Estimates, from a fitted model

For each compound: ML-estimated band gap E_g [eV]; ML-estimated Debye characteristic temperature [kelvins]; ML-estimated formation enthalpy [eV/atom]
Ga2HgTe4 (No. 82): 1.3 178 -0.38
Ca0.92Sr0.08O: 6.6 608 -3.28
SrZnGeS4: 3.4 287 -1.22
ZrNbN3: 1.6 555 -1.39
K3NdAs2O8: 5.2 344 -2.33
KCuBr3: 1.8 140 -1.12
BeSnP2: 1.6 441 -0.28
Na2CuSn (F-43m): 0.65 243 -0.15